Estimated by a model fitted to DFT

ML-estimated r2SCAN+rVV10 run on RbCl(100)/ZnF2(100) interface finished: work of separation = 0.48 J/m²
ML-estimated r2SCAN+rVV10 run on Nb3Ge(111)/Cu2HgSiS4(010) interface (remark: this method failed a lab check: work of separation) finished: work of separation = 2.58 J/m²
ML-estimated r2SCAN+rVV10 run on TaSi2(10-10)/WP2(010) interface finished: work of separation = 2.92 J/m²
ML-estimated r2SCAN+rVV10 run on V(110) bonded to TiSi(110) (remark: this method has passed no lab check, and failed one on pairs that react) finished: work of separation = 4.12 J/m²
ML-estimated r2SCAN+rVV10 run on ZrB2(10-11)/Nb3B2(110) interface finished: work of separation = 4.5 J/m²
ML-estimated r2SCAN+rVV10 run on BaHCl(001)/PbF4(001) interface finished: work of separation = 0.86 J/m²
ML-estimated r2SCAN+rVV10 run on Ta3N5(110)/LaNbO4(010) interface finished: work of separation = 1.26 J/m²
ML-estimated r2SCAN+rVV10 run on TaSb2(20-1)/Sr3V2O8(01-12) interface (remark: this method failed a lab check: work of separation) finished: work of separation = 0.59 J/m²
ML-estimated r2SCAN+rVV10 run on Ti5Si3(10-11)/YGe(010) interface finished: work of separation = 2.52 J/m²
ML-estimated r2SCAN+rVV10 run on P4/mmm MnPd(001) on P63/mmc WSe2(0001) (remark: this method failed a lab check: work of separation) finished: work of separation = 0.96 J/m²
ML-estimated r2SCAN+rVV10 run on P63/mmc Ti(10-11) on Pm-3m Cu3Au(111) finished: work of separation = 3.72 J/m²
ML-estimated r2SCAN+rVV10 run on Sb(0001) bonded to YPO4(100) (remark: this method failed a lab check: a work of adhesion's change between two substrates) finished: work of separation = 0.33 J/m²
ML-estimated r2SCAN+rVV10 run on Ir(001) on BaWO4(001) (scheelite structure) (remark: this method failed a lab check: a work of adhesion's change between two substrates) finished: work of separation = 1.07 J/m²
ML-estimated r2SCAN+rVV10 run on Pm-3m TbMg(110) on I4/mcm Mo5Ge3(101) finished: work of separation = 2.85 J/m²
ML-estimated r2SCAN+rVV10 run on Nb2B3(111)/cubic TaN(100) interface finished: work of separation = 3.31 J/m²
ML-estimated r2SCAN+rVV10 run on YB4(001)/Ta2O5(111) interface (remark: this method failed a lab check: work of separation) finished: work of separation = 2.44 J/m²